Surrogate-model predictions

## monoclinic HfO2 [P21/c], Cr_i-F_i pair
ML-HSE06 results
remark: shallow levels aren't counted
E(+3/+2) − E_VBM: 1.16 eV

## SiC, interstitial Cr atoms in the +3 charge state, 4H
estimated r2SCAN results
migration barrier: 2.84 eV

## α-quartz SiO2, Lu substituting for Si with the O monovacancy as its nearest neighbour
ML-estimated HSE06 results
charge-conserving binding energy for Lu_Si(-1) + v_O(0) → Lu_Si–v_O(-1): 0.7 eV

## silicon, one Li atom in an interstitial position adjacent to one Li atom in an interstitial position
estimated HSE06 results
binding energy for all-neutral constituents: -0.03 eV

## ZnSe, Hf on interstitial sites with charge +3, zinc-blende
surrogate r2SCAN results
migration barrier: 1.44 eV

## bulk hexagonal BN, C on B's site next to Hf on B's site
estimated HSE06 results
neutral binding energy: 1.26 eV

## zinc-blende CdTe [F-43m], indium in place of one cadmium atom beside a copper atom occupying a cadmium site
ML-predicted HSE06 results
neutral binding energy: 1.59 eV

## 2H-WS2 [P63/mmc], lanthanum at a tungsten site paired with a silicon atom occupying a tungsten site
surrogate HSE06 results
remark: shallow levels aren't counted
transition level for -2/-3 relative to the VBM: 1.45 eV

## HfZrO4 [Pc], interstitial strontium diffusion, ordered ferroelectric, charge +2
ML-r2SCAN results
diffusion barrier: 2.06 eV

## zinc-blende GaAs, nearest-neighbour configuration of Y substituting for Ga and an interstitial Cl atom
ML-predicted HSE06 results
remark: shallow levels aren't counted
ε(+1/-1) referenced to the valence band edge: 0.71 eV

## wurtzite AlN, complex of As replacing a N atom and a Mn_i interstitial
ML-predicted HSE06 results
binding energy (positive if they attract) (As_N(+1) + Mn_i(+3) → As_N–Mn_i(+4)): -0.19 eV

## α-aluminum oxide [R3̄c], pair made of P on the O site and a vanadium interstitial
estimated DFT-HSE06 results
remark: shallow levels aren't counted
(0/+) charge transition level above the VBM: 4.92 eV